Machine-learning estimates, not calculations

{"compound": "4H-SiC", "space_group": "P6_3mc", "system": "Ga dopant on a Si site adjacent to a vanadium dopant on a Si site", "method": "estimated HSE", "Eb for (Ga_Si-vanadium_Si)^{0} formed from Ga_Si^{-} + vanadium_Si^{+} (energy released on pairing) [eV]": 0.61}
{"compound": "Si", "system": "P–H defect pair (P_Si–H_i)", "method": "surrogate HSE", "Eb for (P_Si-H_i)^{2+} formed from P_Si^{+} + H_i^{+} (energy released on pairing) [eV]": -0.48}
{"compound": "AlN", "system": "Sr–Na defect pair (Sr_Al–Na_i)", "method": "estimated HSE", "Eb for neutral pair from neutral constituents (energy released on pairing) [eV]": 5.25}
{"compound": "ZrHfO4", "space_group": "Pc", "system": "Cd–Si defect pair (CdHf–SiHf), alloy with ordered site occupancy", "method": "surrogate HSE", "Eb for (Cd_Hf-Si_Hf)^{2+} formed from Cd_Hf^{+} + Si_Hf^{+} (energy released on pairing) [eV]": 0.66}
{"compound": "rutile GeO2", "system": "Sc–Cl defect pair (Sc_Ge–Cl_i)", "method": "estimated HSE", "Eb for Fermi level in the middle of the gap (energy released on pairing) [eV]": 0.98}
{"compound": "GaSb", "system": "Cl–Sc defect pair (ClSb–ScGa)", "method": "estimated HSE", "Eb for neutral pair from neutral constituents (energy released on pairing) [eV]": 0.65}
{"compound": "α-quartz SiO2", "system": "Nb–C defect pair (Nb_Si–C_i)", "method": "ML-estimated HSE", "Eb for Fermi level at the conduction band minimum (energy released on pairing) [eV]": 0.34}
{"compound": "zinc-blende ZnS", "space_group": "F-43m", "system": "Hf–Zr defect pair (HfZn–ZrZn)", "method": "ML-HSE", "Eb for (Hf_Zn-Zr_Zn)^{0} formed from Hf_Zn^{0} + Zr_Zn^{0} (energy released on pairing) [eV]": 0.55}
{"compound": "fluorite CaF2", "system": "As–Ga defect pair (AsF–GaCa)", "method": "ML-estimated HSE", "Eb for (As_F-Ga_Ca)^{5+} formed from As_F^{4+} + Ga_Ca^{+} (energy released on pairing) [eV]": 0.23}
{"compound": "MgO", "space_group": "Fm-3m", "system": "Ag on Mg's site next to Al on Mg's site", "method": "estimated HSE", "Eb for neutral pair from neutral constituents (energy released on pairing) [eV]": 4.73}
{"compound": "monoclinic HfO2", "space_group": "P2_1/c", "system": "B–Fe defect pair (B_Hf–Fe_i)", "method": "ML-estimated HSE", "Eb for (B_Hf-Fe_i)^{-} formed from B_Hf^{-} + Fe_i^{0} (energy released on pairing) [eV]": 1.48}
{"compound": "zinc-blende GaAs", "space_group": "F-43m", "system": "vacancy of Ga next to interstitial K", "method": "ML-estimated HSE", "Eb for (V_Ga-K_i)^{-} formed from V_Ga^{2-} + K_i^{+} (energy released on pairing) [eV]": 1.09}
{"compound": "CdTe", "system": "Ag–Na defect pair (AgCd–NaCd)", "method": "surrogate HSE", "Eb for neutral pair from neutral constituents (energy released on pairing) [eV]": 0.17}
{"compound": "cubic Y2O3", "space_group": "Ia-3", "system": "La on Y's site next to Zn on Y's site", "method": "ML-estimated HSE", "Eb for (La_Y-Zn_Y)^{3-} formed from La_Y^{0} + Zn_Y^{3-} (energy released on pairing) [eV]": 0.25}
{"compound": "hexagonal La2O3", "system": "As–Li defect pair (As_O–Li_i)", "method": "ML-HSE", "Eb for (As_O-Li_i)^{2-} formed from As_O^{-} + Li_i^{-} (energy released on pairing) [eV]": 0.37}
{"compound": "GaN", "system": "Y–vacancy defect pair (YGa–VN)", "method": "ML-HSE", "Eb for (Y_Ga-V_N)^{+} formed from Y_Ga^{0} + V_N^{+} (energy released on pairing) [eV]": 0.46}
{"compound": "InGaZnO4", "space_group": "P2/m", "system": "Nb on Zn's site next to Si on O's site, an ordered alloy", "method": "surrogate HSE", "Eb for neutral pair from neutral constituents (energy released on pairing) [eV]": 2.82}
{"compound": "Ge", "system": "S–Li defect pair (S_Ge–Li_i)", "method": "ML-estimated HSE", "Eb for (S_Ge-Li_i)^{-} formed from S_Ge^{0} + Li_i^{+} + 2 e⁻ (energy released on pairing) [eV]": 0.65}
{"compound": "hafnon (HfSiO4)", "system": "C–K defect pair (C_O–K_i)", "method": "ML-predicted HSE", "Eb for (C_O-K_i)^{4+} formed from C_O^{3+} + K_i^{+} (energy released on pairing) [eV]": -0.31}
{"compound": "monoclinic Ga2O3", "system": "Ge–N defect pair (Ge_Ga–N_i)", "method": "ML-HSE", "Eb for (Ge_Ga-N_i)^{+} formed from Ge_Ga^{+} + N_i^{0} (energy released on pairing) [eV]": -0.02}
{"compound": "bixbyite In2O3", "space_group": "Ia-3", "system": "Sn on In's site next to interstitial Cl", "method": "ML-HSE", "Eb for (Sn_In-Cl_i)^{2+} formed from Sn_In^{+} + Cl_i^{+} (energy released on pairing) [eV]": -0.45}
{"compound": "corundum (Al2O3)", "system": "Ca–Mn defect pair (CaAl–MnAl)", "method": "ML-HSE", "Eb for Fermi level at the conduction band minimum (energy released on pairing) [eV]": -0.68}
{"compound": "monoclinic ZrO2", "space_group": "P21/c", "system": "Ag on Zr's site next to Ge on Zr's site", "method": "ML-predicted HSE", "Eb for neutral pair from neutral constituents (energy released on pairing) [eV]": 0.67}
{"compound": "C", "space_group": "Fd-3m, No. 227", "system": "pair made of substitutional Mn and an interstitial H atom", "method": "estimated HSE", "Eb for neutral pair from neutral constituents (energy released on pairing) [eV]": 2.15}
{"compound": "InP", "system": "As–C defect pair (As_P–C_i)", "method": "ML-estimated HSE", "Eb for (As_P-C_i)^{0} formed from As_P^{0} + C_i^{0} (energy released on pairing) [eV]": 0.35}
{"compound": "beta-Si3N4", "system": "As–N defect pair (As_N–N_i)", "method": "ML-HSE", "Eb for neutral pair from neutral constituents (energy released on pairing) [eV]": 1.09}
{"compound": "molybdenite (MoS2)", "space_group": "P6_3/mmc", "system": "La–Zn defect pair (LaMo–ZnMo)", "method": "surrogate HSE", "Eb for (La_Mo-Zn_Mo)^{-} formed from La_Mo^{-} + Zn_Mo^{0} (energy released on pairing) [eV]": 1.07}
{"compound": "ZnTe", "system": "As–Sn defect pair (AsTe–SnZn)", "method": "surrogate HSE", "Eb for Fermi level at the conduction band minimum (energy released on pairing) [eV]": 0.34}
{"compound": "rutile SnO2", "space_group": "P4_2/mnm", "system": "Cu–Li defect pair (Cu_i–Li_i)", "method": "ML-predicted HSE", "Eb for Fermi level at the valence band maximum (energy released on pairing) [eV]": -0.75}
{"compound": "alpha-SnO", "space_group": "P4/nmm", "system": "Ba on Sn's site next to Ta on Sn's site", "method": "ML-HSE", "Eb for (Ba_Sn-Ta_Sn)^{+} formed from Ba_Sn^{0} + Ta_Sn^{+} (energy released on pairing) [eV]": 0.06}
{"compound": "zinc-blende AlAs", "space_group": "F-43m", "system": "Hf on Al's site next to interstitial C", "method": "surrogate HSE", "Eb for (Hf_Al-C_i)^{-} formed from Hf_Al^{+} + C_i^{2-} (energy released on pairing) [eV]": 1.51}
{"compound": "2H-WS2", "space_group": "P6_3/mmc", "system": "Li–Te defect pair (LiW–TeS)", "method": "ML-predicted HSE", "Eb for (Li_W-Te_S)^{-} formed from Li_W^{-} + Te_S^{0} (energy released on pairing) [eV]": 0.9}